Estimated by a model fitted to DFT

{"compound": "TmMg(100) on a Ba3SnO(100) substrate", "method": "ML-estimated r²SCAN+rVV10", "interface separation energy [J m⁻²]": 1.7}
{"compound": "P6/mmm ScB2(0001) on Pm-3m ScAl3(110)", "method": "ML-estimated r²SCAN+rVV10", "interface separation energy [J m⁻²]": 4.2}